Learned estimates of DFT results (not calculations)

non-crystalline 85.2B2O3-14.8HfO2 (mol%); ML-r2SCAN+rVV10 (remark: a learned potential made the glass); formation energy -2.67 eV/atom
amorphous Sb14Te79Se7; ML-r2SCAN+rVV10 (remark: a learned potential made the glass); formation energy 0.07 eV/atom
amorphous As24In6Se70; ML-r2SCAN+rVV10 (remark: a learned potential made the glass); formation energy -0.07 eV/atom
non-crystalline C83B17 (mass density 2.901 g cm⁻³); ML-r2SCAN+rVV10 (remark: a learned potential made the glass); formation energy 0.57 eV/atom
non-crystalline Ge16As79Te5; ML-r2SCAN+rVV10 (remark: a learned potential made the glass); formation energy 0.09 eV/atom
non-crystalline Si80N20 (mass density 2.577 g cm⁻³); ML-r2SCAN+rVV10 (remark: a learned potential made the glass); formation energy -0.13 eV/atom
non-crystalline Sb27W13Te52S8; ML-r2SCAN+rVV10 (remark: a learned potential made the glass); formation energy -0.06 eV/atom
non-crystalline 47SiO2-31TeO2-22CaO (mol%); ML-r2SCAN+rVV10 (remark: a learned potential made the glass); formation energy -2.44 eV/atom
non-crystalline 29.7Al2O3-26.6Sc2O3-43.8HfO2 (mol%); ML-r2SCAN+rVV10 (remark: a learned potential made the glass); formation energy -3.58 eV/atom
non-crystalline B72Nb16Co12; ML-r2SCAN (remark: a learned potential made the glass); formation energy -0.17 eV/atom
non-crystalline Hf0.65Lu0.35O1.443N0.255; ML-r2SCAN+rVV10 (remark: a learned potential made the glass); formation energy -3.43 eV/atom
amorphous Ta46Si32Nb22 oxide; ML-r2SCAN+rVV10 (remark: a learned potential made the glass); formation energy -2.95 eV/atom
amorphous Si49Y34B10Al7 oxide; ML-r2SCAN+rVV10 (remark: a learned potential made the glass); formation energy -3.26 eV/atom
amorphous Ge18Se74Te8; ML-r2SCAN+rVV10 (remark: a learned potential made the glass); formation energy -0.07 eV/atom
non-crystalline Zr0.55Ba0.19La0.14Si0.12O0.747N0.662; ML-r2SCAN+rVV10 (remark: a learned potential made the glass); formation energy -2.55 eV/atom
amorphous Zr62Ta25N8Zn5; ML-r2SCAN (remark: a learned potential made the glass); formation energy -0.13 eV/atom
amorphous Zn55Ge31Ni14 oxide; ML-r2SCAN+rVV10 (remark: a learned potential made the glass); formation energy -1.65 eV/atom
non-crystalline As13Te44S43; ML-r2SCAN+rVV10 (remark: a learned potential made the glass); formation energy 0.08 eV/atom
non-crystalline 79.5TiO2-12Nb2O5-8.4La2O3 (mol%); ML-r2SCAN+rVV10 (remark: a learned potential made the glass); formation energy -3.31 eV/atom
non-crystalline 72ZrO2-28MgO (mol%); ML-r2SCAN+rVV10 (remark: a learned potential made the glass); formation energy -3.51 eV/atom
non-crystalline 81.5SiO2-8.7Ga2O3-9.8ZnO (mol%); ML-r2SCAN+rVV10 (remark: a learned potential made the glass); formation energy -2.72 eV/atom
non-crystalline 42.9SnO2-29.3ZnO-23ZrO2-4.7Ga2O3 (mol%); ML-r2SCAN+rVV10 (remark: a learned potential made the glass); formation energy -2.19 eV/atom
non-crystalline As47P11Se42; ML-r2SCAN+rVV10 (remark: a learned potential made the glass); formation energy 0.03 eV/atom
a-Ni78P13Al9; ML-r2SCAN (remark: a learned potential made the glass); formation energy -0.26 eV/atom
amorphous Si54B46 oxynitride with 48% N; ML-r2SCAN+rVV10 (remark: a learned potential made the glass); formation energy -1.83 eV/atom
non-crystalline 76.8SiO2-13La2O3-10.2SnO2 (mol%); ML-r2SCAN+rVV10 (remark: a learned potential made the glass); formation energy -3.04 eV/atom
non-crystalline 67SnO2-13.6In2O3-19.3SiO2 (mol%); ML-r2SCAN+rVV10 (remark: a learned potential made the glass); formation energy -1.94 eV/atom
non-crystalline Sb12Ge7Te56S25; ML-r2SCAN+rVV10 (remark: a learned potential made the glass); formation energy -0.02 eV/atom
amorphous Ga56Si24Zn12In8 oxide; ML-r2SCAN+rVV10 (remark: a learned potential made the glass); formation energy -2.19 eV/atom
non-crystalline As14Si9Ge12Se65; ML-r2SCAN+rVV10 (remark: a learned potential made the glass); formation energy -0.19 eV/atom
a-Ta76Zn24; ML-r2SCAN (remark: a learned potential made the glass); formation energy 0.16 eV/atom
non-crystalline 93.6MgO-6.4La2O3 (mol%); ML-r2SCAN+rVV10 (remark: a learned potential made the glass); formation energy -2.95 eV/atom